Approximate values from a learned model for real and hypothetical materials.

PdBi2–1L-GaTe interface by ML-r2SCAN+rVV10 => unrelaxed separation energy per unit area 0.27 J m-2
TiN (110)–1L-WSe2 interface by ML-r2SCAN+rVV10 => unrelaxed separation energy per unit area 1.03 J m-2
CoSi2 (111)–1L-SnSe2 interface by ML-r2SCAN+rVV10 => unrelaxed separation energy per unit area 1.18 J m-2
monolayer α-In2Se3 (tetrahedral In down) on CoSi2(110) by ML-r2SCAN+rVV10 => unrelaxed separation energy per unit area 0.82 J m-2